A fitted model's guesses for materials that may not exist (not calculations):

Calculations on Mg2RuAsO7 in Cm with ML-r2SCAN+U (remark: without LO-TO splitting) yield a highest phonon wavenumber at q = 0 (without LO–TO splitting) of 830 cm^-1.
With ML-r2SCAN meta-GGA, we obtain for SrPbF<sub>6</sub> (strontium hexafluoroplumbate) in R-3, rhombohedral (remark: without LO-TO splitting) a highest phonon wavenumber at q = 0 (without LO–TO splitting) of 530 cm^-1.
Calculations on CaS8SrY4 in Pc with ML-r2SCAN+rVV10 (remark: without LO-TO splitting) yield a highest phonon wavenumber at q = 0 (without LO–TO splitting) of 338 cm^-1.
With ML-r2SCAN meta-GGA, we obtain for Sm<sub>3</sub>AgSiTe<sub>7</sub> in P6<sub>3</sub>, hexagonal (remark: without LO-TO splitting) a highest phonon wavenumber at q = 0 (without LO–TO splitting) of 359 cm^-1.